Approximate values from a learned model for real and hypothetical materials (not first-principles results)

Rb2LiPS4 (space group P-1), P vacancy, in the growth that favours it most / ML-r2SCAN+rVV10 with HSE06 band edges (remark: further charges may be stable) / formation energy with the Fermi level at midgap: 1.7 eV
TiHf₂GeO₈ (space group No. 1), Fe dopant on a Hf site, at the defect's most favorable μ limit / ML-r2SCAN with HSE06 band edges (remark: further charges may be stable) / formation energy with the Fermi level at midgap: 1.1 eV
C₁₇H₂₀O₃ (space group No. 2), Cl dopant on an O site, at the defect's most favorable μ limit / ML-r2SCAN with HSE06 band edges (remark: further charges may be stable) / formation energy with the Fermi level at midgap: 1.7 eV
Se (selenium) (space group No. 152), substitutional F, at the defect's most favorable μ limit / ML-r2SCAN+rVV10 with HSE06 band edges (remark: further charges may be stable) / formation energy with the Fermi level at midgap: 1.1 eV
AgNaCl₂ (space group No. 166), Cd dopant on an Ag site / an ML model of the study of a defect (r2SCAN, against HSE06's band edges, with one trapped carrier's self-interaction removed) (remark: further charges may be stable) / E_form (mid-gap Fermi level, growth conditions favoring the defect): 0.7 eV
ordered ZnSnAs₁.₅P₀.₅ (space group No. 5), P vacancy defect, at the defect's most favorable μ limit / ML-r2SCAN with HSE06 band edges (remark: further charges may be stable) / formation energy with the Fermi level at midgap: 1.4 eV
BeAl2O4 (space group Fd-3m), N on O's site / an ML model of the study of a defect (r2SCAN, against HSE06's band edges) (remark: further charges may be stable) / E_form (mid-gap Fermi level, growth conditions favoring the defect): 1.8 eV
AgGeSbO₅ (space group No. 15), Sm dopant on an Ag site, at the defect's most favorable μ limit / ML-r2SCAN with HSE06 band edges (remark: further charges may be stable) / formation energy with the Fermi level at midgap: 0.4 eV
HgSr₂P₂ (space group No. 139), Hg vacancy defect, at the defect's most favorable μ limit / ML-r2SCAN+rVV10 with HSE06 band edges (remark: further charges may be stable) / formation energy with the Fermi level at midgap: 1.3 eV
WBi₆O₁₂ (space group No. 148), F dopant on an O site, at the defect's most favorable μ limit / ML-r2SCAN+rVV10 with HSE06 band edges (remark: further charges may be stable) / formation energy with the Fermi level at midgap: -0.1 eV
AlZrLi₅Si₂SbO₁₂ (space group No. 14), O vacancy defect / an ML model of the study of a defect (r2SCAN+rVV10, against HSE06's band edges) (remark: further charges may be stable) / E_form (mid-gap Fermi level, growth conditions favoring the defect): 2.2 eV
C9H8CuN4O3 (space group P-1), B on C's site, in the growth that favours it most / ML-r2SCAN with HSE06 band edges (remark: further charges may be stable) / formation energy with the Fermi level at midgap: 2.2 eV
cubic zinc telluride, Hf dopant on a Te site, at the defect's most favorable μ limit / ML-r2SCAN+rVV10 with HSE06 band edges (remark: further charges may be stable) / formation energy with the Fermi level at midgap: 3.7 eV
SrZnO₂ (strontium zinc oxide) (space group No. 33), Sr vacancy defect, at the defect's most favorable μ limit / ML-r2SCAN with HSE06 band edges (remark: further charges may be stable) / formation energy with the Fermi level at midgap: 2.0 eV
LuY₃O₆ (space group No. 148), vanadium dopant on an Y site, at the defect's most favorable μ limit / ML-r2SCAN with HSE06 band edges (remark: further charges may be stable) / formation energy with the Fermi level at midgap: 1.2 eV
Cu₂BaP₂Se₆ (space group No. 2), Cu self-interstitial, at the defect's most favorable μ limit / ML-r2SCAN with HSE06 band edges (remark: further charges may be stable) / formation energy with the Fermi level at midgap: 0.9 eV
Ba₂GeO₄ (barium orthogermanate) (space group No. 74), Cl dopant on an O site, at the defect's most favorable μ limit / ML-r2SCAN with HSE06 band edges (remark: further charges may be stable) / formation energy with the Fermi level at midgap: 1.7 eV
Mg2ZnSe2S (space group Cmc21), Li on Zn's site, in the growth that favours it most / ML-r2SCAN with HSE06 band edges (remark: further charges may be stable) / formation energy with the Fermi level at midgap: 0.1 eV
Sr10V6O25 (space group P-6), Zn on V's site, in the growth that favours it most / ML-r2SCAN with HSE06 band edges (remark: further charges may be stable) / formation energy with the Fermi level at midgap: 2.8 eV
Sn₃Mg₃Cu₆Te₄S₈ (space group No. 8), Ga in an interstitial position / an ML model of the study of a defect (r2SCAN, against HSE06's band edges) (remark: further charges may be stable) / E_form (mid-gap Fermi level, growth conditions favoring the defect): 2.4 eV
ordered Hg₀.₅Zn₀.₅Te (space group No. 156), antisite Te on the Zn sublattice, at the defect's most favorable μ limit / ML-r2SCAN+rVV10 with HSE06 band edges (remark: further charges may be stable) / formation energy with the Fermi level at midgap: 1.3 eV
Ga₂CdSiAs₄ (space group No. 121), Si vacancy defect, at the defect's most favorable μ limit / ML-r2SCAN with HSE06 band edges (remark: further charges may be stable) / formation energy with the Fermi level at midgap: 2.1 eV
Zn₂Sr₂O₂SeS (space group No. 156), Gd dopant on a Sr site, at the defect's most favorable μ limit / ML-r2SCAN with HSE06 band edges (remark: further charges may be stable) / formation energy with the Fermi level at midgap: -0.2 eV
Sb8Se3S9 (space group P-1), interstitial H / an ML model of the study of a defect (r2SCAN+rVV10, against HSE06's band edges) (remark: further charges may be stable) / E_form (mid-gap Fermi level, growth conditions favoring the defect): 0.8 eV